Machine-learning estimates for real and hypothetical materials (not simulated directly).

Ca$_{3}$Ni$_{3}$Mg intermetallic [Cmcm] | ML-r²SCAN | imaginary part of the interband dielectric function at 0.75 eV 40.9
Zn2Co5B2As [P4/mbm] | ML-r²SCAN | imaginary part of the interband dielectric function at 0.75 eV 37.6
AgAu4Bi [P6/mmm] | ML-r²SCAN | imaginary part of the interband dielectric function at 0.75 eV 47.3
ZrMn$_{2}$ intermetallic [P6$_{3}$/mmc] | ML-r²SCAN | imaginary part of the interband dielectric function at 0.75 eV 43.7
Cu4Te3S2 [C2/m] | ML-r2SCAN+rVV10 | imaginary part of the interband dielectric function at 0.75 eV 28.1
TaNi2As [Pnma] | ML-r²SCAN | imaginary part of the interband dielectric function at 0.75 eV 45.1
Cr12Al17 [I-43m] | ML-r²SCAN | imaginary part of the interband dielectric function at 0.75 eV 41.6
Y$_{6}$CSe$_{5}$ [C2/m] | ML-r2SCAN+rVV10 | imaginary part of the interband dielectric function at 0.75 eV 23.3
V$_{2}$Ge$_{11}$Pt$_{17}$W$_{4}$ [P$\bar{4}$] | ML-r²SCAN | imaginary part of the interband dielectric function at 0.75 eV 36.9
YAgAl$_{2}$ intermetallic [Cmcm] | ML-r²SCAN | imaginary part of the interband dielectric function at 0.75 eV 29.0
Ti$_{3}$Co$_{2}$Al intermetallic [P4/mmm] | ML-r²SCAN | imaginary part of the interband dielectric function at 0.75 eV 37.1
La5Mg4Zn2Fe2 [I4/m] | ML-r²SCAN | imaginary part of the interband dielectric function at 0.75 eV 57
SrLa$_{4}$AlGa intermetallic [I4mm] | ML-r²SCAN | imaginary part of the interband dielectric function at 0.75 eV 49.0
Nb$_{2}$Zr$_{7}$Si$_{4}$Ge$_{3}$ [Fm$\bar{3}$m] | ML-r²SCAN | imaginary part of the interband dielectric function at 0.75 eV 44.0
HfCoAu2 [I4/mmm] | ML-r²SCAN | imaginary part of the interband dielectric function at 0.75 eV 14.6
barium zinc tin germanide Ba$_{2}$Zn$_{3}$SnGe$_{4}$ [P$\bar{4}$m2] | ML-r²SCAN | imaginary part of the interband dielectric function at 0.75 eV 21.0
La$_{2}$Ru$_{2}$Ga intermetallic [Immm] | ML-r²SCAN | imaginary part of the interband dielectric function at 0.75 eV 38.4
Ti$_{2}$ReAl intermetallic [Pmma] | ML-r²SCAN | imaginary part of the interband dielectric function at 0.75 eV 32.7
Nb$_{2}$Rh$_{3}$Ir intermetallic [P6$_{3}$/mmc] | ML-r²SCAN | imaginary part of the interband dielectric function at 0.75 eV 72
Ge2CuSc5 [P-4m2] | ML-r²SCAN | imaginary part of the interband dielectric function at 0.75 eV 37.0
lutetium chromium gallium silicide Lu$_{2}$Cr$_{2}$Ga$_{4}$Si$_{7}$ [P2] | ML-r²SCAN | imaginary part of the interband dielectric function at 0.75 eV 31.3
yttrium titanium nitride Y$_{3}$TiN$_{3}$ [I$\bar{4}$3m] | ML-r²SCAN | imaginary part of the interband dielectric function at 0.75 eV 24.3
nickel tin selenide Ni$_{2}$SnSe [P$\bar{6}$m2] | ML-r²SCAN | imaginary part of the interband dielectric function at 0.75 eV 37.8
Mo7Rh [Fm-3m] | ML-r²SCAN | imaginary part of the interband dielectric function at 0.75 eV 88